a-SiO2/(Ga,Rb)Ox/a-HfO2 (Ga:Rb = 50:50 in the interlayer) | ML-DFT-r2SCAN (remark: a learned potential made the glass; this method failed a lab check; the HfO2 is largely crystalline) | Vt shift: -1.01 V
amorphous SiO2/HfO2 with an oxide layer of 75% La and 25% Sc | ML-DFT-r2SCAN (remark: a learned potential made the glass; this method failed a lab check; the HfO2 is largely crystalline) | Vt shift: -0.54 V